Ca6Mg2ZnAu12 [P2/m]
functional: ML-DFT-r2SCAN
ρλ along the worst axis: 21.0 ×10⁻¹⁶ Ω m²

Ag4Zn2Si [Cmmm]
functional: ML-DFT-r2SCAN
ρλ along the worst axis: 14.4 ×10⁻¹⁶ Ω m²

Sr7La2Zn14In7Ir8 [P4/mmm]
functional: ML-DFT-r2SCAN
ρλ along the worst axis: 59 ×10⁻¹⁶ Ω m²

Mo2Ag5Ni5 [C2/m]
functional: ML-DFT-r2SCAN
ρλ along the worst axis: 28.9 ×10⁻¹⁶ Ω m²